Surrogate-model predictions

compound & functional & remark & interfacial work of separation [J m⁻²] \\
\hline
Fm-3m CsF(100) on P4/nmm PrOCl(001) & ML-r2SCAN+rVV10 & - & 0.3 \\
cubic LaMg(110) deposited on hexagonal TaB2(0001) & ML-r2SCAN+rVV10 & - & 3.6 \\
MAX-phase Ti2GaN(0001) deposited on trigonal Ta2C(0001) & ML-r2SCAN+rVV10 & - & 5.8 \\
body-centered cubic Nb(110) deposited on cubic RuSi(100) & ML-r2SCAN+rVV10 & this method failed a lab check: work of separation & 4.7 \\